Output of a DFT surrogate for real and hypothetical materials:

1. ordered Sb2Se1.5S1.5 in Pmc2_1: ML-r2SCAN+rVV10 Debye temperature 193 K
2. Sr7LiAlNi11O22 in Cm: ML-r2SCAN+U density 5.4 g/cm³
3. ScMgCo4 in F-43m: ML-r2SCAN lowest plasmon 11 eV
4. Sr5GeBi2 in Pnma: ML-r2SCAN shifted to the HSE06 gap + SOC efficiency of an ideal solar cell 0.5 μm thick by direct absorption 12 %
5. Zn4Si4Cu in I4/mmm: ML-r2SCAN spin polarisation of current 20 %
6. Cs2RbOBr in P-1: ML-r2SCAN+rVV10 distance to the next conduction band 1.1 eV
7. ordered Ga0.25Al0.75N in Cm: ML-r2SCAN ionic permittivity 4.1
8. Co5SiO7 in R3m: ML-r2SCAN+U predicted least direct gap 2.4 eV